Formula, Functional, Remark, Young modulus [GPa]
amorphous Al58Bi35Lu7 oxide, ML-r2SCAN+rVV10, a learned potential made the glass, 89
amorphous La84B16, ML-r²SCAN, a learned potential made the glass; the modulus is about 15% above a fully relaxed glass's, 28.9
glassy As₀.₅₁Te₀.₂₆Se₀.₂₃, ML-r2SCAN+rVV10, a learned potential made the glass, 18.4
amorphous Sn23Ti23Sb14Se40, ML-r2SCAN+rVV10, a learned potential made the glass, 38.0
amorphous Si51H44Ni5 at 1.470 g/cm³, ML-r2SCAN+rVV10, a learned potential made the glass, 31.9
"glassy SrZrOxNy (Sr:Zr = 79:21, O:N = 54:46)", ML-r2SCAN+rVV10, a learned potential made the glass, 55
glassy Ga–Se (10 at.% Ga and 90 at.% Se), ML-r2SCAN+rVV10, a learned potential made the glass, 14.5
glassy Co₀.₃₆Ni₀.₁₉B₀.₃₉P₀.₀₆, ML-r²SCAN, a learned potential made the glass; the modulus is about 15% above a fully relaxed glass's, 196
glassy Mg₀.₄₁Sb₀.₃₆Se₀.₂₃, ML-r2SCAN+rVV10, a learned potential made the glass, 44.2
amorphous Co51Mg49 oxynitride with 31% N, ML-r2SCAN+rVV10, a learned potential made the glass, 115
"a-Si–Ga–Zn–Mg–O (20.6 at.% Si, 6.5 at.% Ga, 6.1 at.% Zn, 5 at.% Mg and 61.9 at.% O)", ML-r2SCAN+rVV10, a learned potential made the glass, 78
glassy Al₀.₀₈Ge₀.₃Se₀.₆₂, ML-r2SCAN+rVV10, a learned potential made the glass, 21.8
melt-quenched amorphous Hf₀.₄₉Fe₀.₄₈Zn₀.₀₃, ML-r²SCAN, a learned potential made the glass; the modulus is about 15% above a fully relaxed glass's, 99
amorphous Hf62Y28Al10 oxynitride with 41% N, ML-r2SCAN+rVV10, a learned potential made the glass, 142
amorphous Al64Hf23P13 oxynitride with 39% N, ML-r2SCAN+rVV10, a learned potential made the glass, 168
glassy As₀.₁₈Sb₀.₂₈Se₀.₅₄, ML-r2SCAN+rVV10, a learned potential made the glass, 18.4